Surrogate-model predictions

| compound | space group | case | theory | remark | result |
|---|---|---|---|---|---|
| 4H-SiC | P63mc | Al on C's site next to interstitial O | ML-predicted hybrid DFT (HSE06) | shallow levels aren't counted | (0/−1) charge transition level above the VBM 2.02 eV |
| monoclinic HfO$_{2}$ | #14 | Cu incorporated on the Hf sublattice paired with Lu incorporated on the Hf sublattice (CuHf–LuHf) | ML-hybrid DFT (HSE06) | shallow levels aren't counted | (−1/−2) charge transition level above the VBM 1.41 eV |
| alpha-Al$_{2}$O$_{3}$ | - | N incorporated on the O sublattice paired with Ta incorporated on the Al sublattice (NO–TaAl) | ML-hybrid DFT (HSE06) | - | pair binding energy for neutral defects (energy cost of separating the pair) 4.08 eV |
| tetragonal O$_{2}$Zr | - | Zr-vacancy-assisted migration of Zr-site Ga, 5- charge state | ML-DFT (r2SCAN) | - | migration barrier 2.59 eV |